* Ca0.5Pb0.5HfO3/SrSnO3 heterostructure (substrate: NdScO3(001)): an ML model of a dielectric-dependent hybrid + SOC (remark: this method failed a lab check) conduction band step from Ca0.5Pb0.5HfO3 to SrSnO3 -1.73 eV